{"formula": "Zr2Ni2Si3", "sg": "P-3", "xc": "ML-r2SCAN", "hydrostatic bulk modulus [GPa]": 169}
{"formula": "CrP2RhSr", "sg": "#119", "xc": "ML-r2SCAN", "hydrostatic bulk modulus [GPa]": 74}
{"formula": "Ge12H10N2O5Sn", "sg": "#9", "xc": "ML-r²SCAN+rVV10", "hydrostatic bulk modulus [GPa]": 17}
{"formula": "As3Bi2S10", "sg": "#61", "xc": "ML-r²SCAN+rVV10", "hydrostatic bulk modulus [GPa]": 24}
{"formula": "Mg4Ta2Fe4Pd15Pt3", "sg": "C2/m", "xc": "ML-r2SCAN", "hydrostatic bulk modulus [GPa]": 169}
{"formula": "HInMoO4", "sg": "#5", "xc": "ML-r2SCAN", "hydrostatic bulk modulus [GPa]": 73}
{"formula": "Bi6Cu3K3LiS14", "sg": "#1", "xc": "ML-r2SCAN", "hydrostatic bulk modulus [GPa]": 32}
{"formula": "Cs2S7Sb4", "sg": "#15", "xc": "ML-r²SCAN+rVV10", "hydrostatic bulk modulus [GPa]": 18}
{"formula": "PdS3Y4", "sg": "#65", "xc": "ML-r2SCAN", "hydrostatic bulk modulus [GPa]": 86}
{"formula": "Sc4AlC2Bi", "sg": "P-6m2", "xc": "ML-r2SCAN", "hydrostatic bulk modulus [GPa]": 94}
{"formula": "SrGa3Zn", "sg": "I4mm", "xc": "ML-r2SCAN", "hydrostatic bulk modulus [GPa]": 59}
{"formula": "CrCu4La2Pt", "sg": "#38", "xc": "ML-r2SCAN", "hydrostatic bulk modulus [GPa]": 86}
{"formula": "Al2OsRe2", "sg": "#139", "xc": "ML-r2SCAN", "hydrostatic bulk modulus [GPa]": 268}
{"formula": "INa3O", "sg": "#194", "xc": "ML-r²SCAN+rVV10", "hydrostatic bulk modulus [GPa]": 29}
{"formula": "AgTi2Zr", "sg": "#123", "xc": "ML-r2SCAN", "hydrostatic bulk modulus [GPa]": 108}
{"formula": "Ti2V4Y", "sg": "#2", "xc": "ML-r2SCAN", "hydrostatic bulk modulus [GPa]": 89}